Machine-learning estimates, not calculations

Ni(001) on top of polar orthorhombic hafnia-type ZrO2(110) / estimated r2SCAN+rVV10 (remark: this method failed a lab check: a work of adhesion's change between two substrates) / work of separation: 2.09 J/m²
Li2Se(111) [Fm-3m] with a Hf2Te(100) [C2/m] overlayer / estimated r2SCAN+rVV10 (remark: this method failed a lab check: work of separation) / work of separation: 0.59 J/m²
Mo3Al2C(110) [P4132] with a NbAu2(10-11) [P6/mmm] overlayer / estimated r2SCAN+rVV10 / work of separation: 3.59 J/m²
SiC(110) [F-43m] with a CuGaS2(110) [I-42d] overlayer / estimated r2SCAN+rVV10 / work of separation: 1.79 J/m²
SrCaSn(001) [Pnma] with a Ta2Si(112) [I4/mcm] overlayer / estimated r2SCAN+rVV10 (remark: this method failed a lab check: work of separation) / work of separation: 2.09 J/m²
Cr(100) [Im-3m] with a TiAl(101) [P4/mmm] overlayer / estimated r2SCAN+rVV10 / work of separation: 3.08 J/m²
Fm-3m Co2FeAl(110) on I4/mmm Y2BiO2(101) / estimated r2SCAN+rVV10 / work of separation: 1.6 J/m²
BiNbO4(010) [Pnna] with an Ir2P(110) [Fm-3m] overlayer / estimated r2SCAN+rVV10 (remark: this method failed a lab check: work of separation) / work of separation: 0.74 J/m²
V3Si(110) [Pm-3n] with a ZrRh3(110) [Pm-3m] overlayer / estimated r2SCAN+rVV10 / work of separation: 6.36 J/m²
ScRh3(111) [Pm-3m] with a TaRu(101) [P4/mmm] overlayer / estimated r2SCAN+rVV10 / work of separation: 4.64 J/m²
MgSe2(110) [Pa-3] with a RuO2(110) [P42/mnm] overlayer / estimated r2SCAN+rVV10 (remark: this method failed a lab check: work of separation) / work of separation: 1.91 J/m²
InF3(01-12) [R-3c] with a NdRhO3(001) [Pnma] overlayer / estimated r2SCAN+rVV10 / work of separation: 1.61 J/m²
TbZn(110) [Pm-3m] with a Ti(0001) [P63/mmc] overlayer / estimated r2SCAN+rVV10 / work of separation: 3.1 J/m²
ThO2(110) [Fm-3m] with a Ni2In3(10-10) [P-3m1] overlayer / estimated r2SCAN+rVV10 (remark: this method failed a lab check: work of separation) / work of separation: 0.93 J/m²
In(001) [I4/mmm] with a Cu3Al(100) [Pmmn] overlayer / estimated r2SCAN+rVV10 / work of separation: 1.71 J/m²
Ag(111) on top of MoC(10−10) / estimated r2SCAN+rVV10 (remark: this method has passed no lab check, and failed one on pairs that react) / work of separation: 2.55 J/m²
SrO(100) [Fm-3m] with a Sr(0001) [P63/mmc] overlayer / estimated r2SCAN+rVV10 (remark: this method failed a lab check: work of separation) / work of separation: 0.52 J/m²
I4/mcm W2B(001) on Pa-3 CuS2(100) / estimated r2SCAN+rVV10 / work of separation: 4.7 J/m²
FeSn(0001) [P6/mmm] with a Fe4N(100) [Pm-3m] overlayer / estimated r2SCAN+rVV10 / work of separation: 4.5 J/m²
Pm-3n Mo3Ga(110) on P-3m1 Ta2C(10-10) / estimated r2SCAN+rVV10 / work of separation: 5.62 J/m²
Pm-3m Pd3Sn(100) on I4/mcm KN3(112) / estimated r2SCAN+rVV10 (remark: this method failed a lab check: work of separation) / work of separation: 0.72 J/m²
PtGe2(101) [Pnnm] with a Sc3InN(110) [Pm-3m] overlayer / estimated r2SCAN+rVV10 / work of separation: 2.69 J/m²
ZrIr3(111) [Pm-3m] with a Re(0001) [P63/mmc] overlayer / estimated r2SCAN+rVV10 / work of separation: 6.16 J/m²
Cu2ZnSiS4(010) [Pmn21] with a Hf3Te2(001) [I4/mmm] overlayer / estimated r2SCAN+rVV10 (remark: this method failed a lab check: work of separation) / work of separation: 0.34 J/m²